ML estimates (not calculations).

According to ML-r²SCAN+rVV10, the AuIn2(111)/single-layer PdS2 junction has a unrelaxed work of separation of 0.52 J/m². According to ML-r²SCAN, TaHo3C4 [Cmmm] (remark: without LO-TO splitting) has a top optical phonon of 857 cm⁻¹. According to ML-r²SCAN+U and HSE06, PGeMoO6 [P4_2nm] has a static permittivity of 13.5. At the ML model of the study of a defect (r²SCAN, against HSE06's band edges) level, Cu_i in ZrS2 (zirconium disulphide) [Fd-3m] (remark: further charges may be stable) shows a defect's formation energy in mid-gap, under the growth that favours it of -0.64 eV.